formula  symmetry  system  method  remark  result
BaCoGa2  Cmcm  Ga migration by the vacancy mechanism, path: the easiest  ML-r2SCAN on a learned potential's paths  -  migration barrier 1.21 eV
tetragonal HgAg2GeTe4  I-4  (110) face  an ML model of the study of adsorption in HSE06 (starting from r2SCAN's structures)  -  adsorption energy of CO by HSE06 -0.24 eV
orthorhombic BeO  Pbcm  -  ML-HSE06, on the structure from r2SCAN+rVV10  -  electronic permittivity in HSE06 2.83
hexagonal ZnCaSi  P63/mmc  -  ML-r2SCAN  -  phonon-limited resistivity at 300 K 73 μΩ cm
GaSb/InAlAs (50% In) heterojunction, (001) orientation, at the in-plane lattice constant of In0.375Ga0.625As  -  -  ML-HSE06 + spin-orbit coupling  this method failed a lab check  electron barrier from the first layer into the second -0.32 eV
triclinic BiNd3O6  P-1  -  ML-HSE06  4f levels left out  estimated band gap 3.88 eV
amorphous Ti77Sn16Nb7 oxide  -  -  ML-r2SCAN+rVV10  a learned potential made the glass  density 4.45 g/cm³
orthorhombic MgP2O6  Pbcn  neutral O vacancy defect, O-rich  ML-r2SCAN+U  -  formation energy 4.31 eV
triclinic Co2Ti2Sb2Te3  P1  -  ML-r2SCAN+rVV10  without LO-TO splitting  highest zone-center phonon 285 cm⁻¹
AlGaN2(0001)–TaSi2 interface  -  -  ML-r2SCAN  -  interface energy 1.81 J/m²
monoclinic U2La4Sr3Ba3N12  C2  -  ML-r2SCAN  -  hole mass 1.71 m_e
film of crystalline Nb3Ca on HfO2  -  -  ML-r2SCAN  a learned potential made the glass; this method failed a lab check  effective work function 3.40 eV
Hf0.6Zr0.4O2 deposited on GaSb  -  -  ML-r2SCAN with hybrid band edges  a learned potential made the glass; this method failed a lab check  electron barrier 2.05 eV
CoAsS3  Pnma  -  ML-r2SCAN  -  hole mass 1.01 m_e
tetragonal Al3RuAg4La2  P-4m2  -  ML-r2SCAN  -  plasma frequency 3.50 eV
ZnCdSe (50% Zn)/InP heterojunction, (001) orientation, at the in-plane lattice constant of InP  -  -  ML-HSE06 + spin-orbit coupling  this method failed a lab check  electron barrier from the first layer into the second 0.03 eV